# Estimates from a network trained on simulations for real and hypothetical materials (not calculations)

[ML-r²SCAN] Al7Ta (space group Im-3m, cubic): mean linear CTE at 300 K = 12.1 10⁻⁶/K
[ML-r2SCAN+rVV10] tetragonal CuInSe2(110)/hexagonal MoSe2(0001) (remark: this method failed a lab check): work of separation = 0.25 J/m^2